Estimates, from a fitted model

For each compound: ML-estimated electron affinity E_A [electron-volts]; ML-estimated formation enthalpy [eV/atom]; ML-estimated static dielectric constant; ML-estimated volume per atom V₀ [Å³]; ML-estimated thermal conductivity [W/m·K]
CBr3 is 3.29 0.00 4.1 28.8 1.53
LaCr2Br6Cl3 is 4.46 -1.5 6.4 28.0 0.79
Mn0.7Cd0.3Cl2 is 3.37 -1.5 7.0 23.7 1.49
Rb2Cd5Sb4 is 2.93 -0.31 19 31.5 0.86
ZrBr2.82Cl0.05 is 4.52 -1.6 8 31.0 1.10
copper(II) iodide (Cmc2_1) is 4.31 -0.22 7.7 32.3 1.31
BaNa3F5 is -0.42 -3.4 7.3 14.90 2.71
SrGeS3 is 3.31 -1.3 10 24.5 1.20
RbTeCl3 is 3.49 -1.3 9 32.0 0.52
C2/c Li4COIN2 is 1.18 -1.2 6.1 15.50 1.82
CsLi2Sb is 1.69 -0.64 13 30.4 1.79
YGaS2 is 3.07 -1.6 18 23.3 2.24
palladium tetrachloride is 5.57 -0.41 5.0 24.2 3.26
NaLa2CN2I3 is 2.68 -1.4 11 27.3 1.44
NaF0.85O0.15 is 0.59 -2.7 5.4 12.63 8.4
Al0.9Ga0.1N is 1.56 -1.6 9 10.56 27.7
Eu0.96Zn0.04Se is 2.92 -2.3 12 29.4 2.36
CsSbAg2 is 2.04 -0.26 12 31.4 0.58
Ga0.55Al0.45P is 4.01 -0.64 10 20.4 30.8
BaPt2Se4 is 3.83 -0.9 16 24.9 1.17
Cmcm RbZnTbSe3 is 1.53 -1.6 11 28.5 1.15
VBO4 is 5.72 -2.4 7.2 11.98 10.8
Cd0.06Ba0.94Cu2SnS4 is 3.65 -0.9 11 23.1 1.00
Sr2Li8In2Si6Se21 is 3.44 -1.0 10 24.0 0.82
K2PtC4P4Br2 is 3.11 -0.20 7.1 23.8 1.72
Kr0.8Ca0.2 is 1.13 -0.65 3.8 42.3 10.6
Cd1.46Os0.54N2 is 4.24 0.21 18 13.88 9.9
RbNa2As is 1.64 -0.50 16 28.0 1.08
TlSbPbICl11 is 4.87 -0.78 7.5 30.7 0.444
AlI3CH5N2 is 2.99 -0.50 5.0 20.1 1.25
Cd2.3Zn0.7P2 is 3.96 -0.25 21 21.8 2.20
Cs7Ag2Cl9 is 1.09 -1.9 6.7 34.4 0.412